Estimates, from a fitted model

Each compound, then its ML-estimated temperature of fusion [K]
barium dysprosium molybdenum oxide (BaDy6Mo6O22): 1897
In2.2Pt0.1F1.8: 757
europium yttrium oxide (Eu2Y2O5): 2304
barium antimonide (BaSb4) (space group I4/mmm): 1000
RuSbS4: 1097
GdPd2 intermetallic: 1701
manganese thallium sulfide (MnTl3S8): 836
SbF5: 374
sodium chromium germanide (NaCrGe): 1143
potassium gadolinium bromide (K3GdBr6): 949
Mg2TeH4O7: 1084
strontium nitride (Sr5N8): 1226
potassium mercury bromide (K2HgBr4) (space group Pna2_1): 639
TaRh8 intermetallic: 2173
Al0.99Zn0.01: 893
ScGe2Rh2: 1758
HfCd2 intermetallic: 1317
Zr3NbV6: 1707
TlPb2I5: 656
KPd intermetallic: 835
K2LiMn3Br3Cl6: 795
KTcSe4: 862
neodymium thallium iodide (NdTl3I6) (space group Fm-3m): 772
Nb2Pd3Bi2 intermetallic: 1325